Surrogate-model predictions

Compound & Theory & Remark & Work of separation [J/m²] \\
\hline
RbLaO2(10-14) deposited on hexagonal GaN(11-20) & estimated r2SCAN+rVV10 & - & 1.6 \\
MgPd(111) deposited on TiGa3(001) & estimated r2SCAN+rVV10 & - & 2.8 \\
CuAu(101) deposited on Ag3Sn(021) & estimated r2SCAN+rVV10 & - & 2 \\
LaMg3(110) deposited on Nb3Au(110) & estimated r2SCAN+rVV10 & - & 3.2 \\
Pm-3m YPt3(100) on P21/m HfTe3(001) & estimated r2SCAN+rVV10 & - & 1.7 \\
CrB(111) deposited on Pr2O2Se(01-11) & estimated r2SCAN+rVV10 & this method failed a lab check: work of separation & 1.7 \\
CuAl2(110) deposited on GaS(0001) & estimated r2SCAN+rVV10 & this method failed a lab check: work of separation & 0.4 \\
In(001) deposited on Ni3Si(110) & estimated r2SCAN+rVV10 & - & 3.2 \\
MnAs(10-10) deposited on CuInSe2(103) & estimated r2SCAN+rVV10 & this method failed a lab check: work of separation & 1.1 \\
ScSi(010) deposited on GeSe(001) & estimated r2SCAN+rVV10 & this method failed a lab check: work of separation & 1.4 \\
P-31m PbSb2O6(10-12) on F-43m BeSe(100) & estimated r2SCAN+rVV10 & - & 2.2 \\
MnAl(001) deposited on Cu6Sn5(001) & estimated r2SCAN+rVV10 & - & 2.7 \\
Cmcm TaB(010) on P4mm BaTiO3(100) & estimated r2SCAN+rVV10 & this method failed a lab check: work of separation & 3.3 \\
LaTe(100) deposited on NbGa3(112) & estimated r2SCAN+rVV10 & - & 1.5 \\
HfTe2(0001) deposited on CuInSe2(110) & estimated r2SCAN+rVV10 & this method failed a lab check: work of separation & 0.2 \\
Al2TiO5(010) deposited on CaSb2O6(10-11) & estimated r2SCAN+rVV10 & - & 1.1 \\
Mo3Ga(110) deposited on Pd5B2(100) & estimated r2SCAN+rVV10 & - & 4.2 \\
Bi(0001) deposited on RbHoS2(11-20) & estimated r2SCAN+rVV10 & this method failed a lab check: work of separation & 0.4 \\
Au(110) deposited on FeAs2(010) & estimated r2SCAN+rVV10 & this method failed a lab check: work of separation & 1.7 \\
ZrSi(010) deposited on NiSb(10-10) & estimated r2SCAN+rVV10 & - & 1.3 \\
Pm-3m Sc3InN(110) on I4/mmm TiH2(112) & estimated r2SCAN+rVV10 & - & 2.3 \\
Nb(110) deposited on V3Sb(111) & estimated r2SCAN+rVV10 & - & 4.1 \\
Co2B(101) deposited on tetragonal MoO2(001) & estimated r2SCAN+rVV10 & - & 2.2 \\
Pnma Pt2Ge3(100) on Pnnm CaCl2(010) & estimated r2SCAN+rVV10 & this method failed a lab check: work of separation & 0.6 \\